{"compound": "Pt2GeAs", "space_group": "No. 31", "method": "ML-r²SCAN", "lowest plasma frequency [eV]": 3.81}
{"compound": "Y3Ir8Zn", "space_group": "R3m", "method": "ML-r²SCAN", "lowest plasma frequency [eV]": 2.75}
{"compound": "La2Au2Al", "space_group": "No. 127", "method": "ML-r²SCAN", "lowest plasma frequency [eV]": 3.42}
{"compound": "Pd4Te5", "space_group": "Immm", "method": "ML-r²SCAN", "lowest plasma frequency [eV]": 3.46}
{"compound": "Y5SiTe4", "space_group": "No. 139", "method": "ML-r2SCAN+rVV10", "lowest plasma frequency [eV]": 2.08}
{"compound": "Y4GaO", "space_group": "No. 15", "method": "ML-r²SCAN", "lowest plasma frequency [eV]": 1.38}
{"compound": "HfZr8C6", "space_group": "No. 160", "method": "ML-r²SCAN", "lowest plasma frequency [eV]": 1.86}
{"compound": "MnNb6FeP8", "space_group": "No. 102", "method": "ML-r2SCAN+rVV10", "lowest plasma frequency [eV]": 1.72}
{"compound": "La2Ag4Sb5", "space_group": "Immm", "method": "ML-r²SCAN", "lowest plasma frequency [eV]": 1.43}
{"compound": "Ba6Tc2SN6", "space_group": "R-3", "method": "ML-r²SCAN", "lowest plasma frequency [eV]": 0.59}
{"compound": "MnCoIn2", "space_group": "P4/mmm", "method": "ML-r²SCAN", "lowest plasma frequency [eV]": 3.57}
{"compound": "Tl4SnGeTe10", "space_group": "Pmmm", "method": "ML-r²SCAN", "lowest plasma frequency [eV]": 0.98}
{"compound": "Ta6W5Ag", "space_group": "No. 71", "method": "ML-r²SCAN", "lowest plasma frequency [eV]": 4.03}
{"compound": "Ti4Ge2C3", "space_group": "R-3m", "method": "ML-r²SCAN", "lowest plasma frequency [eV]": 2.44}
{"compound": "Ti4ZnNi3", "space_group": "No. 51", "method": "ML-r²SCAN", "lowest plasma frequency [eV]": 2.31}
{"compound": "Mg2GeAl", "space_group": "No. 194", "method": "ML-r²SCAN", "lowest plasma frequency [eV]": 4.19}
{"compound": "Sc2Pt2BiAl3", "space_group": "Cm", "method": "ML-r²SCAN", "lowest plasma frequency [eV]": 2.24}
{"compound": "La3In2", "space_group": "R-3m", "method": "ML-r²SCAN", "lowest plasma frequency [eV]": 2.31}
{"compound": "Co8PdPt6", "space_group": "C2/m", "method": "ML-r²SCAN", "lowest plasma frequency [eV]": 4.54}
{"compound": "YCuZn", "space_group": "No. 47", "method": "ML-r²SCAN", "lowest plasma frequency [eV]": 4.31}
{"compound": "TiWPd6", "space_group": "P63/mmc", "method": "ML-r²SCAN", "lowest plasma frequency [eV]": 2.36}
{"compound": "Mg3Ag2Cr", "space_group": "No. 123", "method": "ML-r²SCAN", "lowest plasma frequency [eV]": 4.85}
{"compound": "Th2Ti2As3RhAu", "space_group": "No. 2", "method": "ML-r²SCAN", "lowest plasma frequency [eV]": 1.39}
{"compound": "SrScMg10", "space_group": "No. 47", "method": "ML-r²SCAN", "lowest plasma frequency [eV]": 3.51}
{"compound": "Ti10Mn4CuOs4", "space_group": "No. 189", "method": "ML-r²SCAN", "lowest plasma frequency [eV]": 1.99}
{"compound": "La6Ge2Sb3Se", "space_group": "No. 12", "method": "ML-r2SCAN+rVV10", "lowest plasma frequency [eV]": 2.08}
{"compound": "YPt5As2", "space_group": "No. 187", "method": "ML-r²SCAN", "lowest plasma frequency [eV]": 2.99}
{"compound": "F2Zr2Ga", "space_group": "No. 15", "method": "ML-r²SCAN", "lowest plasma frequency [eV]": 1.06}
{"compound": "La6Zn3Ni2Pd3Pt4", "space_group": "No. 38", "method": "ML-r²SCAN", "lowest plasma frequency [eV]": 2.57}
{"compound": "V2Zn2GaNi2", "space_group": "No. 187", "method": "ML-r²SCAN", "lowest plasma frequency [eV]": 2.10}
{"compound": "WTaCuRu", "space_group": "No. 99", "method": "ML-r²SCAN", "lowest plasma frequency [eV]": 2.56}
{"compound": "Mg6Co5Pt", "space_group": "Immm", "method": "ML-r²SCAN", "lowest plasma frequency [eV]": 3.41}